Machine-learning estimates, not calculations

Crystal; Theory; Remark; Separation work [J m-2]
cubic PbS (100) deposited on β-PbF2 (111); ML-predicted r2SCAN+rVV10; -; 0.4
cubic MgAg (111) deposited on rhombohedral Y2C (0001); ML-predicted r2SCAN+rVV10; -; 2
MAX-phase Ti2GaN (0001) deposited on hexagonal Nb5N6 (0001); ML-predicted r2SCAN+rVV10; -; 2.3
rock-salt ThP (100) deposited on orthorhombic V2B3 (111); ML-predicted r2SCAN+rVV10; -; 2.3
hexagonal Ru (0001) deposited on rhombohedral IrF3 (10-11); ML-predicted r2SCAN+rVV10; this method failed a lab check: work of separation; 2.3
tetragonal Y2BiO2 (101) deposited on orthorhombic InS (010); ML-predicted r2SCAN+rVV10; this method failed a lab check: work of separation; 1.5
fcc Cu (111) deposited on rhombohedral Ba3Nb2O8 (0001); ML-predicted r2SCAN+rVV10; this method failed a lab check: work of separation; 0.4
P-3m1 HfTe2(0001) on Pm-3n Mo3Ga(110); ML-predicted r2SCAN+rVV10; -; 1.9
Pm-3m HoTl(100) on R-3 BaSnF6(01-12); ML-predicted r2SCAN+rVV10; this method failed a lab check: work of separation; 3.6
orthorhombic BaAg2 (112) deposited on orthorhombic Rb2PtS2 (011); ML-predicted r2SCAN+rVV10; this method failed a lab check: work of separation; 0.6
cubic Ge (110) deposited on cubic BeS (110); ML-predicted r2SCAN+rVV10; -; 0.7
marcasite-type CuSe2 (101) deposited on tetragonal V8N (100); ML-predicted r2SCAN+rVV10; -; 4.7
rhombohedral Pt3Te4 (0001) deposited on hexagonal YGa2 (10-11); ML-predicted r2SCAN+rVV10; -; 1
hexagonal TaB2 (0001) deposited on tetragonal Zr2Ni (110); ML-predicted r2SCAN+rVV10; -; 6.1
tetragonal Ni2B (110) deposited on monoclinic CoGe (110); ML-predicted r2SCAN+rVV10; -; 3.6
rhombohedral MoB2 (10-14) deposited on rock-salt InTe (111); ML-predicted r2SCAN+rVV10; -; 1.5
fcc Pd (110) deposited on α-BiNbO4 (110); ML-predicted r2SCAN+rVV10; this method failed a lab check: work of separation; 1.5
P63/mmc Nb2GaC(0001) on R-3 ZnSnF6(01-12); ML-predicted r2SCAN+rVV10; this method failed a lab check: work of separation; 2.7
fcc Cu (111) deposited on tetragonal CoGa3 (100); ML-predicted r2SCAN+rVV10; -; 2.6
tetragonal ZrS (001) deposited on orthorhombic Pt2Ge3 (201); ML-predicted r2SCAN+rVV10; -; 0.9
cubic PrN (100) deposited on cubic Bi2Sn2O7 (110); ML-predicted r2SCAN+rVV10; -; 1.2
tetragonal AgIn5Se8 (001) deposited on orthorhombic BaZnF4 (110); ML-predicted r2SCAN+rVV10; -; 0.3
R-3m KHoS2(0001) on P-421m BaS3(100); ML-predicted r2SCAN+rVV10; -; 0.5
P4/mmm TaRu(101) on Pnma Pt2Ge3(100); ML-predicted r2SCAN+rVV10; -; 3.5
F-43m SiGe(110) on I-42d CuInS2(103); ML-predicted r2SCAN+rVV10; -; 1.7
cubic InAs (111)A deposited on orthorhombic SrCaSn (001); ML-predicted r2SCAN+rVV10; -; 1
α-Pt2Si (101) deposited on cubic ZnSe (111)A; ML-predicted r2SCAN+rVV10; this method failed a lab check: work of separation; 1.2
tetragonal Ta2Ni (101) deposited on bcc W (100); ML-predicted r2SCAN+rVV10; -; 6.1
cubic Nb3Ge (100) deposited on rhombohedral NdAlO3 (11-20); ML-predicted r2SCAN+rVV10; this method failed a lab check: work of separation; 2.2
tetragonal Mn2Au (001) deposited on tetragonal BaTiO3 (100); ML-predicted r2SCAN+rVV10; this method failed a lab check: work of separation; 2
orthorhombic CuTe (001) deposited on rhombohedral Ti5Al2C3 (0001); ML-predicted r2SCAN+rVV10; -; 2.4
Pm-3m TiIr3(100) on Pnma YScO3(100); ML-predicted r2SCAN+rVV10; this method failed a lab check: work of separation; 2.3